Surrogate-model predictions

## Cmcm NiB(111) on Cmmm Nb5B6(010)
surrogate r2SCAN+rVV10 results
work of separation: 4.52 J/m²

## P-3m1 PtTe$_{2}$ (0001)/Fm-3m Ac (111) interface
surrogate r2SCAN+rVV10 results
work of separation: 1.98 J/m²

## P4$_{2}$/mnm MoO$_{2}$ (101)/Pm-3m BaMoO$_{3}$ (111) interface
surrogate r2SCAN+rVV10 results
work of separation: 3.11 J/m²

## I4/mmm Pa (110)/Pm-3m HfIr$_{3}$ (111) interface
surrogate r2SCAN+rVV10 results
work of separation: 5.35 J/m²